Surrogate-model predictions

Formula & Symmetry & System & Functional & Migration barrier [eV] \\
\hline
CdTe & F-43m & B migration by the vacancy mechanism, zinc-blende, on Cd's site, paired with a vacancy of Cd, charge -3 & ML-predicted HSE06 & 1.82 \\
garnet Y3Al5O12 & - & interstitial Hf (Hf(i)) diffusion, charge state +4 & ML-r²SCAN & 1.65 \\
Al2O3 & C2/m & Cr migration by the interstitial mechanism, θ-phase, charge +1 & ML-predicted r²SCAN & 0.41 \\
fcc Cu & - & diffusion of the F(Cu)-Vac(Cu) complex & ML-predicted r²SCAN & 0.75 \\
4H-SiC & - & interstitial vanadium diffusion, charge state +1 & ML-estimated r²SCAN & 3.11 \\
rhombohedral LaAlO3 & - & interstitial Au (Au(i)) diffusion, charge state +1 & ML-HSE06 & 1.11 \\
β-Ga2O3 & - & interstitial vanadium diffusion, charge state +2 & ML-predicted HSE06 & 0.98 \\
β-Si3N4 & - & diffusion of the S(N)-Vac(N) complex, charge state 0 & ML-predicted HSE06 & 5.39 \\
GaN & P63mc & Mn migration by the interstitial mechanism, wurtzite, charge +3 & ML-predicted HSE06 & 1.4 \\
zincblende InP & - & interstitial Mo (Mo(i)) diffusion, charge state +1 & estimated r²SCAN & 1.08 \\
zincblende AlAs & - & interstitial Ge (Ge(i)) diffusion, charge state +1 & ML-predicted HSE06 & 1.07 \\
hexagonal La2O3 & - & interstitial Pd (Pd(i)) diffusion, charge state 0 & ML-predicted r²SCAN & 0.59 \\
zincblende ZnSe & - & interstitial W (W(i)) diffusion, charge state +1 & estimated r²SCAN & 0.98 \\
zincblende BN & - & interstitial Ru (Ru(i)) diffusion, charge state +2 & ML-r²SCAN & 3.04 \\
zincblende BAs & - & interstitial Si (Si(i)) diffusion, charge state 0 & surrogate r²SCAN & 1.28 \\
GaAs & F-43m & O migration by the interstitial mechanism, zinc-blende, charge 0 & surrogate r²SCAN & 1.92 \\